formula  method  remark  per-atom formation energy [eV/atom]
amorphous Si80Mg20 oxynitride with 40% N  ML-r2SCAN meta-GGA  a learned potential made the glass  -2.09
melt-quenched amorphous Si23.7Al10.2Sr3.8O54.3N8.1  ML-r2SCAN meta-GGA  a learned potential made the glass  -2.75
melt-quenched amorphous germanium-silicon-tellurium-selenium (41 at.% Ge, 11 at.% Si, 20 at.% Te and 28 at.% Se)  ML-r2SCAN+D3  a learned potential made the glass  -0.04
melt-quenched amorphous Al22.3Si16.8O48.7N12.2  ML-r2SCAN meta-GGA  a learned potential made the glass  -2.60